Surrogate-model predictions

When a B1 NaH(100)/cubic ZnSe(110) stack is calculated with ML-r²SCAN+rVV10, the work of separation is 0.45 J/m².
When a cubic Co₂MnGa(111)/tetragonal NbAs(001) stack is calculated with ML-r²SCAN+rVV10, the work of separation is 4.88 J/m².